Machine-learning estimates, not calculations

wurtzite gallium nitride, substitutional F on the N site adjacent to substitutional P on the Ga site by ML-DFT-HSE06 => pairing energy (positive means attraction) for neutral defects 1.6 eV
zinc-blende ZnSe (F-43m), interstitial Cr next to interstitial Mn by ML-predicted DFT-HSE06 => pairing energy (positive means attraction) for (Cr_i–Mn_i)^{•••} from Cr_i^{•} + Mn_i^{••} -0.25 eV
α-alumina (R-3c), substitutional Ta on the Al site adjacent to substitutional W on the Al site by ML-estimated DFT-HSE06 (remark: shallow levels aren't counted) => (3+/2+) CTL below the CBM 4.21 eV
α-quartz GeO2 (P3121), Hf on Ge's site next to In on Ge's site by ML-estimated DFT-HSE06 => pairing energy (positive means attraction) for (Hf_Ge–In_Ge)′ from Hf_Ge^{×} + In_Ge′ -0.05 eV
zinc-blende ZnTe, migration of the Cr interstitial, +3 charge state by surrogate DFT-r2SCAN => migration barrier 1.08 eV
rock-salt magnesium oxide, substitutional P on the Mg site adjacent to an O monovacancy by ML-DFT-HSE06 (remark: shallow levels aren't counted) => (4+/3+) CTL above the VBM 1.85 eV
zinc-blende GaP (F-43m), Hf on Ga's site next to interstitial K by ML-estimated DFT-HSE06 => pairing energy (positive means attraction) for neutral defects -0.07 eV
3C-silicon carbide, vacancy-assisted diffusion of substitutional Ca on C sites, +2 charge state by ML-DFT-r2SCAN => migration barrier 5.35 eV
zinc-blende cadmium telluride, interstitial Co adjacent to interstitial vanadium by ML-DFT-HSE06 (remark: shallow levels aren't counted) => (2+/+) CTL above the VBM 1.07 eV
β-Ga2O3 (C2/m), In on Ga's site next to Ta on Ga's site by ML-estimated DFT-HSE06 => pairing energy (positive means attraction) for (In_Ga–Ta_Ga)^{×} from In_Ga^{×} + Ta_Ga^{×} 0.07 eV
Si2N2O (Cmc21), Sr migration by the interstitial mechanism, orthorhombic, charge +2 by ML-estimated DFT-r2SCAN => migration barrier 1.23 eV
diamond-cubic silicon, migration of the Pd interstitial, +2 charge state by ML-DFT-r2SCAN => migration barrier 0.63 eV
rhombohedral perovskite lanthanum aluminate, substitutional Ta on the La site adjacent to an Al monovacancy by ML-predicted DFT-HSE06 (remark: shallow levels aren't counted) => (2+/+) CTL above the VBM 0.84 eV
2H-MoS2 (P63/mmc), Sn on Mo's site next to Ti on Mo's site by estimated DFT-HSE06 => pairing energy (positive means attraction) for (Sn_Mo–Ti_Mo)′ from Sn_Mo^{×} + Ti_Mo′ 0.2 eV
beta-silicon nitride, substitutional C on the Si site adjacent to interstitial Mn by estimated DFT-HSE06 (remark: shallow levels aren't counted) => (3+/2+) CTL above the VBM 0.11 eV
ZrO2 (P21/c), As migration by the interstitial mechanism, monoclinic, charge +3 by ML-predicted DFT-r2SCAN => migration barrier 3.05 eV
cubic boron arsenide, substitutional C on the B site adjacent to interstitial F by ML-predicted DFT-HSE06 => pairing energy (positive means attraction) for EF = Ev + Eg/2 0.94 eV
bixbyite yttrium oxide, vacancy-assisted diffusion of substitutional Cl on O sites, +3 charge state by ML-DFT-r2SCAN => migration barrier 1.81 eV
HfZrO4 (Pc), P on Zr's site next to Y on Hf's site, an ordered alloy by estimated DFT-HSE06 => pairing energy (positive means attraction) for (P_Zr–Y_Hf)^{•} from P_Zr^{•} + Y_Hf^{×} 0.65 eV
fluorite calcium fluoride, substitutional Mn on the Ca site adjacent to interstitial Mn by ML-estimated DFT-HSE06 (remark: shallow levels aren't counted) => (5+/4+) CTL above the VBM 0.59 eV
polar orthorhombic hafnium oxide, migration of the N interstitial, -1 charge state by surrogate DFT-r2SCAN => migration barrier 0.86 eV
diamond-cubic carbon, migration of the Zr interstitial, +2 charge state by ML-DFT-r2SCAN => migration barrier 2.65 eV
zinc-blende SiGe, interstitial K adjacent to interstitial Mn, ordered alloy phase by ML-DFT-HSE06 => pairing energy (positive means attraction) for (K_i–Mn_i)^{•} from K_i^{•} + Mn_i^{×} 0.24 eV
zinc-blende GaAs (F-43m), Ti on Ga's site next to W on Ga's site by ML-DFT-HSE06 => pairing energy (positive means attraction) for (Ti_Ga–W_Ga)^{×} from Ti_Ga^{×} + W_Ga^{×} 0.28 eV